Machine-learning estimates, not calculations

Compound  Method  Remark  Result
hexagonal Ta₅N₆(101̄0) on a kesterite Cu₂ZnSnS₄(100) substrate  ML-estimated r2SCAN+rVV10  this method failed a lab check: work of separation  ideal work of separation (W_sep) 2.33 J m-2
cubic Fe(110) on a cubic BP(100) substrate  ML-estimated r2SCAN+rVV10  this method failed a lab check: work of separation  ideal work of separation (W_sep) 3.8 J m-2
tetragonal SnF₄(001) on an orthorhombic SrHfO₃(101) substrate  ML-estimated r2SCAN+rVV10  -  ideal work of separation (W_sep) 0.75 J m-2
RuAl(110) on B-ended Mo2B(001) (CuAl2 structure)  ML-estimated r2SCAN+rVV10  this method has passed no lab check, and failed one on pairs that react  separation work 4.48 J m-2
rock-salt LiF(100) on a tetragonal PdS(001) substrate  ML-estimated r2SCAN+rVV10  -  ideal work of separation (W_sep) 0.35 J m-2
MAX-phase Ti₂GaN(0001) on a trigonal Ag₂BaS₂(0001) substrate  ML-estimated r2SCAN+rVV10  this method failed a lab check: work of separation  ideal work of separation (W_sep) 2.29 J m-2
cubic MgAu(100) on a C15 YPt₂(110) substrate  ML-estimated r2SCAN+rVV10  -  ideal work of separation (W_sep) 3 J m-2
Cmmm BiTi8O7(010) on R-3c Zr3O(10-11)  ML-estimated r2SCAN+rVV10  -  ideal work of separation (W_sep) 2.05 J m-2
cubic YPd₃(111) on a cubic ZnGa₂O₄(111) substrate  ML-estimated r2SCAN+rVV10  this method failed a lab check: work of separation  ideal work of separation (W_sep) 3.04 J m-2
tetragonal NbP(101) on a monoclinic Zn₂V₂O₇(021) substrate  ML-estimated r2SCAN+rVV10  this method failed a lab check: work of separation  ideal work of separation (W_sep) 1.57 J m-2
TiAl(101)/LiYF₄(112) (scheelite type)  ML-estimated r2SCAN+rVV10  this method failed a lab check: a work of adhesion's change between two substrates  separation work 0.65 J m-2
Pnma SrZrO3(010) on R-3m LiCoO2(10-14)  ML-estimated r2SCAN+rVV10  -  ideal work of separation (W_sep) 2.07 J m-2
Cmcm Hf3AlN(021) on P21 HfZrO4(001) [ferroelectric hafnia (100)]  ML-estimated r2SCAN+rVV10  this method failed a lab check: work of separation  ideal work of separation (W_sep) 2.36 J m-2
Pm-3m PrMg(100) on I-42m Cu2CdSiTe4(001)  ML-estimated r2SCAN+rVV10  this method failed a lab check: work of separation  ideal work of separation (W_sep) 2.23 J m-2
fluorite-type PrH₂(110) on a cubic Nb₃Sn(100) substrate  ML-estimated r2SCAN+rVV10  -  ideal work of separation (W_sep) 2.06 J m-2
L12 CuAu₃(110) on a perovskite YScO₃(100) substrate  ML-estimated r2SCAN+rVV10  this method failed a lab check: work of separation  ideal work of separation (W_sep) 1.5 J m-2